Neural-network predictions.

[ML-r2SCAN meta-GGA] SrLaAm2Zr4C3N5 [C2, #5]: universal anisotropy index = 0.082